Calculated results with some random noise added

1. Ga2O3 (C2/m), Zn migration by the interstitial mechanism, β-phase, charge +2: approximate HSE06 E_mig along [0 1 0] 0.84 eV
2. α-quartz germanium dioxide, Br_{i} migration, singly positive: approximate HSE06 E_mig along [0 0 1] 1.42 eV
3. aluminum arsenide (AlAs), diffusion of the Te_{As}-V_{As} complex, doubly positive: approximate HSE06 (remark: The guest and the vacancy have formal charges of one sign, so they may repel, and be kept together only by the definition) ΔEm for 3D migration 2.66 eV
4. bulk 2H-tungsten disulfide, As_{i} migration, singly positive, unpaired electrons: 2: approximate r²SCAN (remark: r2SCAN's barrier changed by -0.22 eV from the smaller supercell to the larger, so it may not be converged in the cell's size) Em in the (0 0 1) plane 0.23 eV